Surrogate-model predictions.

According to ML-r2SCAN+rVV10, amorphous Nb87La13 oxide (remark: a learned potential made the glass) has an E-modulus of 67 GPa.
At the ML-r2SCAN+rVV10 level, amorphous Si38Al29La24Hf9 oxide (remark: a learned potential made the glass) shows an E-modulus of 89 GPa.
At the ML-r2SCAN+rVV10 with HSE06 band edges level, CuAu(101)/rhombohedral perovskite-structured LaAlO3(10−14) shows a barrier height Φ_Bn of 1.8 eV.
At the ML-r2SCAN+rVV10 level, C7H7MgNO6 (C2/c, No. 15) shows a predicted VBM–CBM gap of 3.8 eV.
According to ML-r2SCAN+rVV10, Li2Sr5Ca10Si4Se18 (R-3m) has a bulk modulus of 49 GPa.
At the ML-HSE06 + spin-orbit coupling level, Al0.75Ga0.25As/AlAs0.625P0.25Sb0.125 on GaAs(001) (remark: this method failed a lab check) shows a conduction-band edge of AlAs0.625P0.25Sb0.125 above that of Al0.75Ga0.25As of -0.2 eV.
According to ML-r2SCAN+rVV10, strontium polonide (SrPo) (P63/mmc, No. 194) has a predicted VBM–CBM gap of 1.9 eV.
According to ML-r2SCAN, WIr deposited on BAs(110) has a specific interfacial energy of 1.7 J m-2.
According to ML-r2SCAN+rVV10, the Rb2Zr4Te5 (0001) surface (R3m, No. 160) has an electron work function of 2.2 eV.
According to ML-HSE06 + spin-orbit coupling, the Hg0.125Zn0.375Mg0.5S0.4375Se0.5625/InAs heterojunction on a (001) GaAs substrate (remark: this method failed a lab check) has a conduction-band edge of InAs above that of Hg0.125Zn0.375Mg0.5S0.4375Se0.5625 of -0.7 eV.
At the ML-r2SCAN level, a dilute Ge solute in W (Im-3m) shows a heat of solution with respect to the pure elemental solute of 1.2 eV.
At the ML-r2SCAN+rVV10, quasi-harmonic to first order level, Tb4Y6Te15 (C2/m, No. 12) shows a mean linear thermal expansion coefficient at room temperature from r2SCAN of 10 10⁻⁶/K.